Estimates for ideal, clean interfaces

formula  theory  remark  result
YGe(010) on top of LaNi2(110)  ML-r²SCAN+rVV10  -  work of separation per unit area 2.46 J/m2
I4/mcm Nb5Si3(100) on P-421c Pd4Se(001)  ML-r²SCAN+rVV10  -  work of separation per unit area 4.78 J/m2
ScNiSb(100) on top of InP(100)  ML-r²SCAN+rVV10  -  work of separation per unit area 2.19 J/m2
Fm-3m ScSb(100) on Fm-3m Al(110)  ML-r²SCAN+rVV10  -  work of separation per unit area 1.09 J/m2
NiS(11-20) on top of CuMnAs(001)  ML-r²SCAN+rVV10  -  work of separation per unit area 2.21 J/m2
R-3m SrCN2(01-12) on Pnma SrTa2O6(100)  ML-r²SCAN+rVV10  -  work of separation per unit area 1.06 J/m2
Si2N2O(110) on top of AgCl(110)  ML-r²SCAN+rVV10  -  work of separation per unit area 1.08 J/m2
P6/mmm YSi2(11-20) on Fd-3m Ge(111)  ML-r²SCAN+rVV10  this method failed a lab check: work of separation  work of separation per unit area 1.49 J/m2
Mo(100) on top of KInTe2(211)  ML-r²SCAN+rVV10  this method failed a lab check: work of separation  work of separation per unit area 2.23 J/m2
Mo3Ga(110) on top of body-centered cubic W(110)  ML-r²SCAN+rVV10  -  work of separation per unit area 5.18 J/m2
CuPd(110) in contact with Pd-terminated PdCoO2(0001)  ML-r²SCAN+rVV10  this method has passed no lab check, and failed one on pairs that react  interface separation energy 4.18 J/m2
CoGa(110) on top of NiAl(111)  ML-r²SCAN+rVV10  -  work of separation per unit area 3.22 J/m2
Pna21 MgSiN2(100) on I41/a CaMoO4(101)  ML-r²SCAN+rVV10  -  work of separation per unit area 1.45 J/m2
I-42d AgAlS2(101) on R-3 CaSnO3(01-12)  ML-r²SCAN+rVV10  -  work of separation per unit area 0.93 J/m2
RuO2(100) on top of Cu3Au(100)  ML-r²SCAN+rVV10  -  work of separation per unit area 2.16 J/m2
Pm-3m BaSnO3(110) on I4/mcm AgAuF4(100)  ML-r²SCAN+rVV10  -  work of separation per unit area 1.31 J/m2